Estimates, from a fitted model

For each compound: ML-estimated Debye temperature θ_D [K]; ML-estimated thermal conductivity κ [W/(m K)]
TbAl2S4 340 1.94
ErCuRe2 260 17.8
Hf3CrS6 310 2.26
Ti2HN 650 31.2
MgBi0.1Ga0.9 290 22.1
Sr2Lu0.75Yb0.25Ce0.018TaTe6.036 160 0.51
InNi3C 320 16.0
Pd0.2Pb0.8 130 17.0
SrRhSb 240 12.0
Cr0.6Ru0.4 460 14.4
holmium pentaphosphide 370 4.58
KCoSb 190 4.39
InPd4Pt 260 50
EuFe2Te3 170 1.66
NiSiS3 290 4.91
orthorhombic Lu0.65Sc0.35MnSi (Pnma, #62) 370 3.59
ZrI0.05As1.35Se0.5 340 3.20
LaFePO0.95F0.05 360 3.66
AlSn2P5 320 7.8
Ti2.74Pd2Sn0.26 310 7.2
TaCu0.27Ag0.03S2 270 2.87
Ba3Li9Sb5 270 2.29
Er2Cu1.85Ag0.15P 290 16.4
SrB4H18O16 440 1.60
YbKI4O12 240 1.39
GeGa 290 15.9
Cs3EuH5 150 1.57
EuIr4Sb12 240 2.92
In2Ni5Y 300 17.2
Gd1.8Tb0.2Ti 200 4.95
La3Pd4Sn4 230 7.5
La3Cu1.89Sn6.97Ag0.03 240 14.1